Values estimated by a neural network for known or invented materials:

ML-r2SCAN+rVV10 predicts that AcNaTeS in R3m has a formation energy from the elements of -1.87 eV/atom.
ML-r2SCAN+rVV10 gives bilayer CuC2S2O6F6 (remark: this method failed a lab check) an interfacial work of separation of 0.162 J m-2.